Machine-learning estimates, not calculations

With ML-hybrid DFT (HSE06), we obtain for the Se<sub>O</sub>-Cu<sub>i</sub> associate in B4 zinc(II) oxide a pairing energy (p-type limit, E<sub>F</sub> = E<sub>v</sub>, isolated defects minus complex) of -0.13 eV.
Calculations on the P<sub>O</sub>-C<sub>i</sub> associate in theta-aluminum oxide (No. 12) with estimated hybrid DFT (HSE06) yield a pairing energy (P<sub>O</sub><sup>-1</sup> + C<sub>i</sub><sup>+1</sup> → (P<sub>O</sub>-C<sub>i</sub>)<sup>0</sup>, isolated defects minus complex) of 2.14 eV.
With surrogate hybrid DFT (HSE06), we obtain for the I<sub>O</sub>-Si<sub>Ga</sub> associate in monoclinic gallium(III) oxide a pairing energy (I<sub>O</sub><sup>+3</sup> + Si<sub>Ga</sub><sup>+1</sup> → (I<sub>O</sub>-Si<sub>Ga</sub>)<sup>+4</sup>, isolated defects minus complex) of -1.33 eV.
With estimated hybrid DFT (HSE06), we obtain for Ba on Hf's site next to interstitial Co in monoclinic HfO2 (P21/c) a pairing energy (n-type limit, E<sub>F</sub> = E<sub>c</sub>, isolated defects minus complex) of 0.15 eV.
Calculations on Mg<sub>i</sub> diffusion in 4H-silicon carbide (q = +2) with ML-DFT (r2SCAN) yield a migration barrier of 2.46 eV.
Calculations on the Cl<sub>N</sub>-Re<sub>Ga</sub> associate in α-gallium(III) nitride with estimated hybrid DFT (HSE06) (remark: shallow levels aren't counted) yield a transition level (+4/+3) above E<sub>v</sub> of 0.6 eV.
With ML-estimated hybrid DFT (HSE06), we obtain for the P<sub>La</sub>-V<sub>O</sub> associate in rhombohedral perovskite LAO (remark: shallow levels aren't counted) a donor level (+1/0) above E<sub>v</sub> of 3.72 eV.
With estimated hybrid DFT (HSE06), we obtain for Sb on Zn's site next to interstitial O in InGaZnO4 (P2/m) (an ordered alloy) a pairing energy (Sb<sub>Zn</sub><sup>+1</sup> + O<sub>i</sub><sup>0</sup> + e⁻ → (Sb<sub>Zn</sub>-O<sub>i</sub>)<sup>0</sup>, isolated defects minus complex) of 1.79 eV.
With surrogate DFT (r2SCAN), we obtain for Cr<sub>i</sub> diffusion in orthorhombic yttrium trifluoride (q = 0) a migration barrier of 1 eV.
Calculations on I on O's site next to Sc on Ce's site in ceria (CeO2) (Fm-3m) with ML-hybrid DFT (HSE06) yield a pairing energy (I<sub>O</sub><sup>+3</sup> + Sc<sub>Ce</sub><sup>+1</sup> → (I<sub>O</sub>-Sc<sub>Ce</sub>)<sup>+4</sup>, isolated defects minus complex) of 1.72 eV.
Calculations on Ge<sub>i</sub> diffusion in zinc-blende ZnS (q = +2) with estimated hybrid DFT (HSE06) yield a migration barrier of 0.97 eV.
Calculations on Li on B's site next to Mo on B's site in cubic BAs (F-43m) with ML-hybrid DFT (HSE06) yield a pairing energy (Li<sub>B</sub><sup>-2</sup> + Mo<sub>B</sub><sup>+1</sup> → (Li<sub>B</sub>-Mo<sub>B</sub>)<sup>-1</sup>, isolated defects minus complex) of 1.12 eV.